# Values estimated by a neural network for real and hypothetical materials

Formula & Method & Remark & Work of separation [J/m^2] \\
\hline
Zn(0001) on ReB2(10−10) (rhenium diboride structure) & ML-r2SCAN+rVV10 & this method failed a lab check & 2.76 \\
Ni(001)/CrB-type NbB(111) interface & ML-r2SCAN+rVV10 & this method failed a lab check & 4.80 \\
Cd(0001) on MoO3(100) (molybdite structure) & ML-r2SCAN+rVV10 & this method failed a lab check & 0.64 \\
CuAu(101) on V-ended V3Si(111) (A15 structure) & ML-r2SCAN+rVV10 & this method failed a lab check & 3.34 \\